Estimates for ideal, clean interfaces

Calculations on cubic Laves phase NdPt2(111) on a monoclinic SrAl4O7(100) substrate with surrogate r²SCAN+rVV10 (remark: this method failed a lab check: work of separation) yield an interface separation energy of 1.8 J/m^2.

With surrogate r²SCAN+rVV10, we obtain for cubic LaS(100) on a cubic NbN(100) substrate an interface separation energy of 1.18 J/m^2.

Calculations on tetragonal NbPd3(001) on a hexagonal NbN(10-12) substrate with surrogate r²SCAN+rVV10 yield an interface separation energy of 4.15 J/m^2.

With surrogate r²SCAN+rVV10, we obtain for Pbam PbZrO3(001) on Cmc21 Sr2Nb2O7(010) an interface separation energy of 1.13 J/m^2.

Calculations on loellingite FeAs2(010) on a cubic CsCl(110) substrate with surrogate r²SCAN+rVV10 yield an interface separation energy of 0.23 J/m^2.

With surrogate r²SCAN+rVV10, we obtain for D03 Fe3Al(100) on a cubic MgAl2O4(100) substrate (remark: this method failed a lab check: work of separation) an interface separation energy of 2.58 J/m^2.

Calculations on Fm-3m LaMg3(110) on Pnma CaTiO3(100) with surrogate r²SCAN+rVV10 (remark: this method failed a lab check: work of separation) yield an interface separation energy of 1.84 J/m^2.

With surrogate r²SCAN+rVV10, we obtain for marcasite-type CuSe2(101) on a hexagonal AlB2(10-11) substrate an interface separation energy of 1.45 J/m^2.

With surrogate r²SCAN+rVV10, we obtain for Fm-3m ThGe(100) on P63mc CdS(10-10) (remark: this method failed a lab check: work of separation) an interface separation energy of 1.07 J/m^2.

Calculations on cubic TaIr3(111) on a tetragonal BiOCl(001) substrate with surrogate r²SCAN+rVV10 (remark: this method failed a lab check: work of separation) yield an interface separation energy of 0.53 J/m^2.

Calculations on tetragonal Nb3Si(100) on a pyrochlore Bi2Ir2O7(100) substrate with surrogate r²SCAN+rVV10 yield an interface separation energy of 3.69 J/m^2.

Calculations on tetragonal YB4(110) on a cubic YPt3(100) substrate with surrogate r²SCAN+rVV10 yield an interface separation energy of 4.13 J/m^2.